Estimates, from a fitted model

For each compound: ML-estimated volume per atom V₀ [Å³/atom]; ML-estimated bulk modulus [GPa]; ML-estimated formation enthalpy [eV/atom]
Mo3K2P4O20 (C2/c): 13.80 42.4 -2.29
Pt3Dy2Si2: 17.81 157 -1.19
CaMg1.9Zn0.1: 28.2 32.1 -0.13
Na2SrI2H16S6O8: 14.50 17.9 -1.00
K4FeN6Cl2O13: 15.96 20.9 -0.88
La4SbIr: 31.0 51 -0.81
ErO8RbS2: 14.30 40.1 -2.36
GaSe4Cl4: 29.6 10.5 -0.66
Co3Pd: 12.14 184 -0.03
InRbK2P2 (Ibam): 31.6 22.5 -0.54
La2NiSr2O6: 14.76 109 -3.05
CdPH3O5: 10.29 47.4 -1.69
Yb4Si2Se3O7 (I4_1/amd): 14.54 124 -2.96
PtIrBaO6: 15.01 88 -1.29
Ru2P2PbO14: 14.84 30.4 -1.38
BaHoF6 (P42/m): 14.68 64 -4.04
AuSnTl: 24.3 64 -0.10
K2CuC4O4N6H6: 11.93 18.6 -0.63
SrDyB4RuRh2: 14.00 155 -0.60
Hg3As2Li4O10: 12.54 71 -1.51
Bi2K4N3O9F7: 15.28 27.8 -1.52
As0.2Ir0.8: 14.60 290 -0.06
Ba2FeO3PSc: 17.56 83 -2.59
Ga2TeH6Br4O (P-1): 21.1 9.0 -0.63